Properties predicted by machine learning for real and hypothetical materials:

At the ML-r²SCAN level, a dilute Y solute in Rh [Fm-3m] shows a heat of solution ΔH_sol from the pure element of -1.1 eV. According to ML-r²SCAN, Al at infinite dilution in chromium metal [#229] has a heat of solution ΔH_sol from the pure element of -0.4 eV. At the ML-r²SCAN level, Rh at infinite dilution in fcc copper shows a heat of solution ΔH_sol from the pure element of 0.0 eV. According to ML-r²SCAN, Sc at infinite dilution in α-aluminum has a heat of solution ΔH_sol from the pure element of -1.2 eV.